## tetragonal Zn₄OSe₂S (I4̄2m)
ML-r²SCAN results
highest longitudinal piezoelectric constant e: 0.21 C m⁻²